Estimates, from a fitted model

Update: Ca2 K2 O12 Te3 ML-estimated refractive index is 1.8. Ca1 Na2 O2 is associated with an ML-estimated bulk modulus of 75 GPa.